Estimated by a model fitted to DFT

We ran estimated HSE on Be on Hf's site next to Lu on Hf's site in HfO2 in Pca21 (remark: shallow levels aren't counted) and found that its (+/0) level relative to the valence band maximum is 0.76 eV.

When S migration by the interstitial mechanism in SiC in F-43m (3C, charge +1) is calculated with ML-estimated r²SCAN, the migration barrier is 1.87 eV.

We ran ML-estimated HSE on F on N's site next to interstitial C in wurtzite GaN in P63mc and found that its E_bind (isolated defects minus complex) for F_N (q = +2) + C_i (q = 0) ⇌ (F_N–C_i) (q = +2) is 0.93 eV.